Estimates from a network trained on simulations for real and hypothetical materials.

(1-10) TmLuO3 surface (space group P-1, triclinic)
functional: ML-PBEsol
remark: 4f levels left out
ionization potential: 5.5 eV

(010) ZnIrSbSeS surface (space group Pca21, orthorhombic)
functional: ML-r²SCAN+rVV10
ionization potential: 5.2 eV

(010) Ca2HoTaO6 surface (space group P21/c, monoclinic)
functional: ML-r²SCAN+rVV10
remark: 4f levels left out
ionization potential: 6.1 eV

CaMnBeAs2 (space group P21/c), (102) surface
functional: ML-r2SCAN
ionization potential: 3.9 eV

(211) MgCdBe(SO4)F4 surface (space group Pmma, orthorhombic)
functional: ML-r2SCAN
ionization potential: 7.8 eV

(301) Sc2InS4 surface (space group C2, monoclinic)
functional: ML-r²SCAN+D4
ionization potential: 5.5 eV

Ra4FeNbO8 (space group C2/m), (11-1) surface
functional: ML-r²SCAN+U
ionization potential: 3.1 eV

(010) Be2SiAg4GeSe4S4 surface (space group Pmn21, orthorhombic)
functional: ML-r2SCAN
ionization potential: 5.6 eV